Approximate values: calculated results with some random noise added.

According to approximate r2SCAN+rVV10 with HSE06 band edges, the conduction band lineup (Cu2WS4 measured from MoSi2N4) for 1L-Cu2WS4/1L-MoSi2N4 equals 0.01 eV.
This section concerns a vanadium atom occupying a Si lattice site adjacent to a F atom occupying a C lattice site in 4H-SiC, whose metastable trap depth Ec − Et (+/0) in approximate HSE06 is about 1.48 eV.
Our approximate HSE06 estimate of the pairing energy (neutral pair from neutral constituents, energy cost of separating the pair) for the Ge-Be pair (Ge(C)–Be(C)) in cubic diamond (C) is about 3.80 eV.
For a system consisting of the Mg-Mg pair (Mg(Si)–Mg(Si)) in alpha-quartz SiO2 (remark: Mg_Si–Mg_Si(-3) may not be converged; Mg_Si–Mg_Si can rearrange into a lower defect), the approximate HSE06 trap level Et − Ev (2-/3-) is about 4.77 eV.
Property: change in the band offsets of GaAs relative to Ge; system: Pb in place of Ge at the interface of GaAs on Ge(110) (1.46×10¹⁴ per cm²); approximate HSE06 value: 0.04 eV.
Next is the vacancy-B pair (V(Ge)–B(Ge)) in zinc-blende SiGe (an ordered alloy) (remark: B_Ge–v_Ge(+1) can rearrange into a lower defect; B_Ge–v_Ge(0) can rearrange into a lower defect; at or just beyond a band edge in HSE06), where approximate HSE06 puts the trap level Et − Ev (+/0) at 0.1 eV.
Evaluating the valence band lineup (Si0.53125Ge0.46875 measured from Si0.15625Ge0.84375) for the interface of SiGe (46.875% Ge) with SiGe (84.375% Ge), (001) orientation, at the in-plane lattice constant of Ge with approximate HSE06 + SOC gives -0.15 eV.
